# Learned estimates of DFT results for known or invented materials (not first-principles results)

Calculations on LaScO3 (R-3) with ML-r2SCAN meta-GGA yield a modulus of rigidity (G) of 51 GPa.

Calculations on Ta–Si–Mg–Zr–O–N glass (13.3 at.% Ta, 11.2 at.% Si, 8.8 at.% Mg, 1.8 at.% Zr, 58.4 at.% O and 6.5 at.% N) with ML-r2SCAN+rVV10 (remark: a learned potential made the glass) yield a modulus of elasticity of 102 GPa.

With ML-HSE06 + SOC, we obtain for the interface of GaSb with Ga0.625Al0.375As0.375Sb0.625, strained to GaSb (001) (remark: this method failed a lab check) a barrier height for electrons going from the first layer to the second layer of 0.0 eV.

Calculations on a neutral Ga vacancy in CaGa2CuNi12Pt6 (P3m1) (Ga-rich) with ML-r2SCAN meta-GGA yield an energy of formation of 2.6 eV.

Calculations on AsSeS glass (atomic ratio As:Se:S = 5:49:46) with ML-r2SCAN+rVV10 (remark: a learned potential made the glass) yield a ΔE_form of 0.1 eV/atom.

With ML-HSE06 hybrid DFT, we obtain for NiTi2O6 (P42/mnm) an estimated bandgap energy of 1.4 eV.

Calculations on La2Zn3Ga (Pmm2) with ML-r2SCAN meta-GGA yield a bulk modulus B of 61 GPa.

With ML-r2SCAN+rVV10, we obtain for C14H16N8S4Te (P-1) a me* of 6 m0.